These calculated values have been blurred a little, so none is exact

1. monoclinic hafnia, barium–lithium defect pair (Ba<sub>Hf</sub>–Li<sub>i</sub>): approximate HSE06 hybrid DFT (remark: the host may rearrange around Ba_Hf(0)) binding energy E<sub>b</sub> for neutral defects (> 0 is attractive) 3.77 eV